Surrogate-model predictions

At the ML-predicted HSE06 level, a nearest-neighbor pair of Sc substituting for Al and Cl replacing an O atom in α-Al2O3 (remark: shallow levels aren't counted) shows a transition level below conduction band (+1/0) of 0.87 eV.
At the estimated HSE06 level, a vacant P site and substitutional Ta on the Ga site on neighbouring sites in zinc-blende GaP shows a binding energy with the Fermi level at mid-gap of 1.53 eV.
At the ML-HSE06 level, a complex of a single Ga atom replacing Si and Sr occupying one Si site at nearest-neighbour separation in α-quartz SiO2 shows a pair binding energy at total charge +2 of 1.42 eV.
According to surrogate r2SCAN, the Co_Pt-V_Pt pair in Pt (fcc) has a migration barrier of 1.27 eV.
According to ML-estimated HSE06, Al on Sc's site next to interstitial K in bixbyite Sc2O3 has a binding energy (positive if they attract) (Al_Sc(0) + K_i(+1) → Al_Sc–K_i(+1)) of 0.47 eV.
According to ML-predicted HSE06, a nearest-neighbor pair of a vacancy on the Hf site and Fe substituting for Hf in monoclinic HfO2 (remark: shallow levels aren't counted) has a position of the -1/-2 level above the VBM of 2.12 eV.
According to ML-predicted HSE06, the nearest-neighbour pair of Y occupying one Zn site and a single Mn atom replacing Zn in wurtzite ZnO has a binding energy of the pair in charge state +1 of 0.15 eV.
According to ML-HSE06, Si on Ge's site next to Ti on Ge's site in alpha-quartz GeO2 [P3121] has a binding energy for Si_Ge(0) + Ti_Ge(+1) → Si_Ge–Ti_Ge(+1) of 0.18 eV.
According to ML-predicted HSE06, a complex of the Al_Si substitutional defect and substitutional Au on the Si site at nearest-neighbour separation in 4H-SiC (remark: shallow levels aren't counted) has a location of ε(-2/-3) above the valence band edge of 2.29 eV.
At the ML-estimated hybrid DFT (HSE06) level, Bi on Si's site next to interstitial vanadium (V, which isn't a vacancy) in diamond cubic Si [Fd-3m] shows a binding energy of the complex (Bi_Si⁰ + vanadium_i⁰ -> (Bi_Si–vanadium_i)⁰, energy released on pairing) of 0.55 eV.
At the estimated HSE06 level, substitutional Zr on the Ga site in the first coordination shell of one Ca atom in place of a host Ga atom in alpha-GaN shows a binding energy with the Fermi level at the valence band's top of 0.19 eV.
At the surrogate HSE06 level, P on N's site next to Zr on Al's site in wurtzite AlN [P63mc] (remark: shallow levels aren't counted) shows a +3/+2 charge-state transition energy above the VBM of 0.23 eV.